Compound  Symmetry  System  Theory  Remark  Result
tantalum dioxide (110)/cubic zinc sulfide (111)A Schottky contact  -  -  ML-r²SCAN+rVV10 with HSE06 band edges  this method failed a lab check  electron barrier 0.9 eV
Pd3ZrB4  P6_3/m  neutral vacant B site, B-rich  ML-r²SCAN  -  defect formation energy 0.2 eV
film of zinc germanium phosphide (110) on barium tungstate (001)  -  -  ML-r²SCAN+rVV10 with HSE06 band edges  -  valence offset (film less substrate) 3.8 eV
SnIn4Se4  I-4  H at an interstitial site  an ML model of the study of a defect (r²SCAN+rVV10, against HSE06's band edges)  further charges may be stable  defect's formation energy in mid-gap, under the growth that favours it 1.1 eV